Estimates from a network trained on simulations.

Co3 H7 S1 Si5 (P2_1/c) | ML-r²SCAN+rVV10 | hole mass: 1.18 m_e
Fr2 P2 S7 Y1 (C2/c) | ML-r²SCAN+rVV10 | hole mass: 2.56 m_e
Cd2 I8 Mo1 Tl1 (P2/m) | ML-r²SCAN+rVV10 | hole mass: 1.31 m_e
H12C13S2O2 (C2/m) | ML-r²SCAN+rVV10 | hole mass: 5.6 m_e
O9 Pu1 S1 Se1 (P-3) | ML-r²SCAN+U | hole mass: 10.3 m_e
RbNiIrCl6 (P21) | ML-r²SCAN+U | hole mass: 6.4 m_e
Cl4 Cs1 Mg1 Rb1 (P2_1/m) | ML-r²SCAN+rVV10 | hole mass: 2.26 m_e
Ag1 Cr1 F5 (C2/m) | ML-r²SCAN+U | hole mass: 3.9 m_e
Br5 F2 Li1 Rb2 Sn1 (P-1) | ML-r²SCAN+rVV10 | hole mass: 2.57 m_e
Ca1 F4 V1 (I4_1md) | ML-r²SCAN+U | hole mass: 22.2 m_e
Cd3 I8 Sn1 (R-3m) | ML-r²SCAN+rVV10 | hole mass: 1.32 m_e
Cs1 Cu1 S3 U1 (P4/nmm) | ML-r²SCAN | hole mass: 5.3 m_e
Ac2SmSnOF11 (C2) | ML-r²SCAN | hole mass: 14.6 m_e
barium magnesium tungstate (Ba2MgWO6) (Fm-3m) | ML-HSE06 with spin-orbit coupling where it matters, averaged at 300 K, over all directions | average hole effective mass (HSE06): 2.20 m_e
Mg9Pb3Se4S8 (Pmmm) | ML-r²SCAN+rVV10 | hole mass: 0.35 m_e
Dy2TeS2 (Immm) | ML-r²SCAN, without spin-orbit coupling, averaged at 300 K, over all directions | mean hole effective mass mh*: 0.57 m_e
C18H32CuN2O8P2 (P-1) | ML-r²SCAN | hole mass: 20.4 m_e
C11H15Cl2NO2 (P2_1) | ML-r²SCAN+rVV10 | hole mass: 11.4 m_e
H4 K1 Li1 Na2 (Cmcm) | ML-r²SCAN | hole mass: 2.53 m_e
Ag1 F7 Ra1 (Pnma) | ML-r²SCAN | hole mass: 6.1 m_e
Br3 Cl9 Ga2 K5 Na1 (P-1) | ML-r²SCAN+rVV10 | hole mass: 7.4 m_e
Gd1 Hf2 O5 S2 Sc1 (Cm) | ML-r²SCAN, averaged at 300 K, over all directions | mean hole effective mass mh*: 1.06 m_e
C20H28Br2N8 (P-1) | ML-r²SCAN+rVV10 | hole mass: 8.2 m_e
Ba31TmO31N (C2/m) | ML-r²SCAN | hole mass: 3.9 m_e